Estimated by a model fitted to DFT

polar orthorhombic HfO2, Mn interstitial beside a C atom occupying a Hf site by ML-estimated HSE06 → binding energy (positive if they attract) (C_Hf(-2) + Mn_i(0) → C_Hf–Mn_i(-2)) 2.46 eV